Rough figures, taken from calculations and perturbed at random

Crystal; Space group; Case; Theory; Remark; Result
ferroelectric orthorhombic hafnium dioxide; -; v_Hf–H_i complex; approximate HSE06; -; transition level below conduction band (-1/-3) 4.2 eV
quartz (silicon dioxide); P3221; S_O center; approximate HSE06; at or just beyond a band edge in HSE06; transition level below conduction band (0/-1) -0.55 eV